Estimates, from a fitted model

# ML-estimated thermal conductivity k [W/m·K]
Yb₃Co₅S₁₂: 3.2
ZnSe₃I: 0.9
Cs₃MoN₃: 1.3
SrKSb (P6₃/mmc): 1.4
KCd₄N₂.₀₇P₀.₉₃: 3.6
In₁.₅Gd₀.₅Si₂O₇: 3.6
CaHoBr₅: 0.8
LiTbTe₂: 1.4
TbHo₃S₆: 1.5
NaCoTe2 (C2/c): 3.0
Ag₈GeO₆: 1.0
PbTe0.6Se0.35S0.048O0.002: 1.1
Cu₀.₅₅Ag₀.₃₆Zr₀.₀₄InTe₂: 1.4
Ti₀.₉Mo₀.₁C: 29
CaSbSe2F: 1.2
Nb₂GeS₆: 2.9